Values estimated by a neural network for possibly hypothetical materials (not simulated directly):

* La3ScO6 in Cmc21, #36, at 300 K: ML-r2SCAN+U lattice component of thermal diffusivity 1.36 mm²/s
* Pr3GeO5(PO4) in P21/c, at 300 K: ML-DFT-r2SCAN lattice component of thermal diffusivity 1.18 mm²/s
* KCuPO4 in Cmce, #64, at 300 K: ML-DFT-r2SCAN lattice component of thermal diffusivity 0.99 mm²/s
* Ni2Mo3O8 in P63mc, #186, at 300 K: ML-r2SCAN+U lattice component of thermal diffusivity 4.7 mm²/s
* BaZnAsF in P4/nmm, at 300 K: ML-DFT-r2SCAN lattice component of thermal diffusivity 2.24 mm²/s
* MnV2O6 in I-42m, #121, at 300 K: ML-r2SCAN+U lattice component of thermal diffusivity 1.16 mm²/s
* Sr3ZrSe5 in P21/c, #14, at 300 K: ML-r2SCAN+rVV10 lattice component of thermal diffusivity 0.84 mm²/s
* langasite-type Sr3Ga3TaSi2O14, at 300 K: ML-DFT-r2SCAN lattice component of thermal diffusivity 0.81 mm²/s
* Mg2TeO in I-42d, #122, at 300 K: ML-r2SCAN+rVV10 lattice component of thermal diffusivity 3.71 mm²/s
* CsCu5S3 in Pmma, at 300 K: ML-DFT-r2SCAN lattice component of thermal diffusivity 0.40 mm²/s
* BaCu2GeSe2S2 in C2, #5, at 300 K: ML-r2SCAN+rVV10 lattice component of thermal diffusivity 0.73 mm²/s
* Ag3Fe(NbO4)2 in C2/c, #15, at 300 K: ML-r2SCAN+U lattice component of thermal diffusivity 0.48 mm²/s
* CsAgMoS4 in I-4, #82, at 300 K: ML-DFT-r2SCAN lattice component of thermal diffusivity 0.41 mm²/s
* SrPdV2O8 in P-3m1, #164, at 300 K: ML-DFT-r2SCAN lattice component of thermal diffusivity 0.90 mm²/s
* Ca2BiSbO6 in P21/c, at 300 K: ML-DFT-r2SCAN lattice component of thermal diffusivity 1.05 mm²/s
* Be7ZnTe8 in P1, at 300 K: ML-r2SCAN+rVV10 lattice component of thermal diffusivity 18.8 mm²/s